According to ML-HSE06, KS [P21/c, No. 14] has a predicted least direct gap of 3.05 eV. At the ML-r2SCAN level, Na2BeSiSe4 [C2, No. 5] shows a predicted least direct gap of 3.09 eV.